Machine-learning estimates, not calculations

monoclinic HfO2, interstitial N atom next to the Cu interstitial | ML-HSE06 | binding energy (Fermi level at the host's own trapped hole's level) -1.42 eV
rutile TiO2, Ge_Ti substitutional defect in the first coordination shell of the Zr-on-Ti substitution | ML-estimated HSE06 | association energy for Ge_Ti(0) + Zr_Ti(0) → Ge_Ti–Zr_Ti(0) -0.08 eV